Machine-learning estimates, not calculations

Sb in place of one C atom beside As on the Si site in 4H-SiC was studied in ML-HSE06, where its binding energy (positive if they attract) (As_Si(+1) + Sb_C(+1) + 2 e⁻ → As_Si–Sb_C(0)) equals 0.23 eV.
Within estimated HSE06, tin replacing a hafnium atom next to interstitial hydrogen in monoclinic HfO2 is found to have a charge-neutral pair binding energy of 1.13 eV.
The I_N-Sb_Al pair in wurtzite AlN was studied in ML-estimated HSE06, where its binding energy of the neutral pair equals 1.53 eV.
Within estimated HSE06, the first-neighbour pair formed by Ge on the Ga sublattice and one Li atom in an interstitial position in wurtzite GaN is found to have a binding energy for all-neutral constituents of -0.47 eV.
Within estimated HSE06, a single Be atom replacing Zr and substitutional Ca on the Zr site side by side in monoclinic ZrO2 is found to have a binding energy (positive if they attract) (between neutral defects) of 1.54 eV.
The nearest-neighbour configuration of one Na atom in an interstitial position and one As atom in place of a host Si atom in silicon was studied in ML-predicted HSE06, where its charge-conserving binding energy for As_Si(+1) + Na_i(+1) + 2 e⁻ → As_Si–Na_i(0) equals 0.09 eV.
Within ML-estimated HSE06, the In_C-Cr_i pair in diamond is found to have a binding energy (positive if they attract) (In_C(-1) + Cr_i(+2) → In_C–Cr_i(+1)) of 3.57 eV.
Within surrogate HSE06, Ga on the Hf sublattice paired with interstitial Be at nearest-neighbour distance in HfZrO4 [Pc] (an ordered alloy) is found to have an association energy for Ga_Hf(-1) + Be_i(+2) → Ga_Hf–Be_i(+1) of 1.09 eV.
N at a site normally held by O as a nearest neighbour of the Be_Ge substitutional defect in argutite (GeO2) was studied in ML-HSE06, where its defect-pair binding energy for Be_Ge(+1) + N_O(0) → Be_Ge–N_O(+1) equals 2.63 eV.
A Fe_Al substitution next to a Ni_Al substitution in α-Al2O3 was studied in ML-estimated HSE06, where its energy lowering upon pairing, Fe_Al(0) + Ni_Al(-1) → Fe_Al–Ni_Al(-1) equals 0.24 eV.
Within surrogate HSE06, nickel on the molybdenum site next to tin in place of one molybdenum atom in 2H-MoS2 [P63/mmc] is found to have a binding energy (positive if they attract) (Ni_Mo(-1) + Sn_Mo(-1) → Ni_Mo–Sn_Mo(-2)) of 0.15 eV.
Within ML-estimated HSE06, the Ag_Zn-Al_Ga complex in crystalline InGaZnO4, with Ga and Zn ordered in rows is found to have a complex binding energy, Ag_Zn(0) + Al_Ga(0) → Ag_Zn–Al_Ga(0) of 0.07 eV.
Within ML-HSE06, the Re-on-Ce substitution and substitutional F on the O site side by side in fluorite CeO2 is found to have a pair binding energy (F_O(+1) + Re_Ce(0) → F_O–Re_Ce(+1)) of 0.17 eV.
Within surrogate HSE06, a Fe_Ga substitution next to Fe in place of one Ga atom in monoclinic Ga2O3 is found to have a binding energy in the neutral charge state of 0.1 eV.
Within ML-predicted HSE06, a nearest-neighbor pair of an extra, interstitial sodium atom and substitutional zirconium on the boron sublattice in h-BN [P63/mmc] is found to have a binding energy of the complex formed via Zr_B(-1) + Na_i(+1) → Zr_B–Na_i(0) of 2.42 eV.
An interstitial K atom immediately neighbouring the Zr-on-Zn substitution in wurtzite ZnO was studied in ML-estimated HSE06, where its binding energy for E_F pinned at the conduction band's bottom equals -0.89 eV.